Estimated by a model fitted to DFT

- Pbcn Mo2C(010) on Pnma Ir2Si(100): ML-estimated r2SCAN+rVV10 work of separation 5.17 J/m²
- Pm-3m VTc(110) on P-1 In4Sn3O12(01-1): ML-estimated r2SCAN+rVV10 (remark: this method failed a lab check: work of separation) work of separation 2.93 J/m²